Neural-network predictions for possibly hypothetical materials (not calculations).

Calculations on a neutral Mg monovacancy in LaMg5 intermetallic (P6/mmm) (Mg-rich limit) with ML-DFT (r2SCAN) yield a defect formation enthalpy ΔHf of 1.09 eV.